Machine-learning estimates.

SiP₂Pd₂O₉ in #1 by ML-r2SCAN meta-GGA => hole mass parallel to the c-axis 5.2 m₀
SrYAgTe₃ in #63 by ML-r2SCAN + spin-orbit coupling => SOC-induced conduction-band spin splitting 0.0 meV